Please note that all values here are machine-learned estimates of the indicated method's results, not actual calculations or measurements. Some random noise has been added.

Based on ML-r²SCAN, the segregation energy (best interface site versus semiconductor bulk, negative values favour pile-up) for substitutional zinc in the interfacial region of ErZn₁₂/SiGe (110) (remark: an idealized interface) is estimated at -0.96 eV.
With ML-HSE06, the interstitial detachment energy (cost of moving the added interstitial far from the cluster, all species neutral) for the Mo_i defect held at a single Si2V defect in diamond-cubic Ge (Fd-3m) is 3.6 eV.
The table lists the ML-r2SCAN+rVV10 work of separation for V (110) on LiTaO₃ (101̄0) (lithium niobate structure) with an amount of titanium equivalent to 3/4 ML where the two meet (remark: this method failed a lab check: a work of adhesion's change between two substrates) as 2.67 J/m2.
For substitutional magnesium sitting between the NbGe₂ (CrSi2 type) film and the Si (110) surface (remark: an idealized interface), the interface segregation energy (referenced to the dopant inside the semiconductor, negative if the best interface site attracts it) expected from ML-r²SCAN is -2.8 eV.
For the binding energy (positive if they attract) (between neutral defects) for Zr on Si's site next to interstitial Pd in diamond cubic Si (Fd-3m), the ML-HSE06 value is 2.0 eV.
For Mo (110) on Ga₂O₃ (100) (β-gallia structure) with nitrogen at 0.70 monolayer coverage trapped beneath the film (remark: this method failed a lab check: a work of adhesion's change between two substrates), the relaxed work of adhesion expected from ML-r2SCAN+rVV10 is 1.2 J/m2.
For the (Bi(O) + Bi(O)) complex in cubic copper(I) oxide (No. 224), the E_bind for neutral defects (positive = bound) at the ML-HSE06 level of theory is about -0.2 eV.
With exchange and correlation described by ML-r²SCAN, the best-site segregation energy for substitutional bismuth at the buried interface of YSn₃-covered Ge (001) (remark: an idealized interface) is about -1.57 eV.
Applied to an interstitial boron atom sitting between the PtSn₄ film and the Si (110) surface (remark: an idealized interface), ML-r²SCAN gives the segregation energy per dopant atom as -3.50 eV.
ML-HSE06 predicts the association energy (neutral defects, energy released on pairing) for interstitial Co next to interstitial Na in ZnTe (F-43m) to be about 0.8 eV.
The ML-r²SCAN data give the work of separation for a layer of Ta (110) on a substrate of N-terminated Ta₂N (1̄21̄1) (ε-Fe2N structure) with oxygen at a dose of 8.8e14 cm^-2 sandwiched between them (remark: not checked against measurements) as 2.1 J/m2.
The binding energy of the complex (energy released on pairing) for neutral pair from neutral constituents that ML-HSE06 assigns to a beryllium–niobium defect pair (Be_Zr–Nb_i) in ZrSiO4 (I41/amd, tetragonal) is 10.42 eV.
Based on ML-r²SCAN, the best-site segregation energy for one aluminum atom in place of a host Ge atom at the interface between Pt₃Si and Ge (001) (remark: an idealized interface) is estimated at -1.43 eV.
Note on one sulfur atom in place of a host Mo atom as a nearest neighbour of a vacancy left by a missing Te atom in MoTe₂ monolayer: neutral-pair binding energy with ML-HSE06 is 2.5 eV.
As for an interstitial zirconium atom placed at the Rh₂Ge (Co2Si type)-on-SiGe (001) interface (remark: an idealized interface), the interfacial segregation energy (energy at the preferred interface site, taking the semiconductor interior as zero) with ML-r²SCAN comes out at -2.08 eV.
System: the (Mo_i–Hf_Sn) defect complex in α-SnO; functional: ML-HSE06; binding energy for neutral pair from neutral constituents (energy cost of separating the pair): -0.34 eV.
Going by ML-HSE06, the interstitial-to-cluster binding energy for a single TeV defect in diamond-cubic Ge (Fd-3m) with one silver atom in an interstitial position attached (remark: all defects neutral) should be 2.7 eV.
